Estimates, from a fitted model

# ML-estimated volume per atom [Å³]; ML-estimated shear modulus G [gigapascals]; ML-estimated Debye temperature [kelvin]; ML-estimated bulk modulus [GPa]; ML-estimated melting point [K]
Te<sub>3</sub>Cu<sub>5</sub>, 19.52, 23.2, 220, 70, 1118
Pt<sub>3</sub>Au, 15.34, 61, 220, 250, 1656
TbP<sub>5</sub>, 20.2, 37.8, 370, 63, 1330
Eu3WSe6Cl3, 25.2, 18.3, 180, 42, 1165
Ta<sub>2</sub>Ir<sub>2</sub>B<sub>9</sub>, 9.11, 166, 500, 280, 2214
H<sub>10</sub>WC<sub>2</sub>Se<sub>4</sub>N<sub>2</sub>, 13.33, 7.4, 200, 14, 588
CsNaP2O6, 15.98, 17.3, 310, 30, 1009
K<sub>2</sub>SnAs<sub>2</sub>, 33.0, 9.9, 180, 20, 906